Estimates from a network trained on simulations for materials that may not exist (not calculations):

[ML-r2SCAN+U+rVV10 shifted to the HSE06 gap] NiSn2B2O6 in C2/m: refractive index at 589 nm = 2.2
[ML-r2SCAN+rVV10 shifted to the HSE06 gap] Ba2CaSb2 in P-3m1: refractive index at 589 nm = 3.6
[ML-r2SCAN+rVV10 shifted to the HSE06 gap] Ag3Y2CsTe5 in Cmcm: refractive index at 589 nm = 3.5
[ML-r2SCAN+rVV10 shifted to the HSE06 gap] C6H16Cl4N2O4Pd in P-1: refractive index at 589 nm = 1.7
[ML-r2SCAN+rVV10 shifted to the HSE06 gap] InYSr2Te5 in Cmc21: refractive index at 589 nm = 3.2
[ML-r2SCAN+rVV10 shifted to the HSE06 gap] RuCdRbI6 in C2: refractive index at 589 nm = 2.3
[ML-r2SCAN shifted to the HSE06 gap] KTa(PO4)2 in C2/c: refractive index at 589 nm = 1.7
[ML-r2SCAN+rVV10 shifted to the HSE06 gap] N17H12F4O in P-1: refractive index at 589 nm = 1.7
[ML-r2SCAN shifted to the HSE06 gap + SOC] InNaBi2Se5 in Cmc21: refractive index at 589 nm = 4.3
[ML-r2SCAN shifted to the HSE06 gap] KH3Se2O6 in Pc: refractive index at 589 nm = 1.7
[ML-r2SCAN+U shifted to the HSE06 gap] NbBa2F8 in C2/m: refractive index at 589 nm = 1.6
[ML-r2SCAN shifted to the HSE06 gap] BiY3Li4Se4O4 in P21/c: refractive index at 589 nm = 2.6